Crystal & Symmetry & Method & Hole mass [m_e] \\
\hline
Ge17H19IrOS & P-1 & ML-r²SCAN+rVV10 & 2.08 \\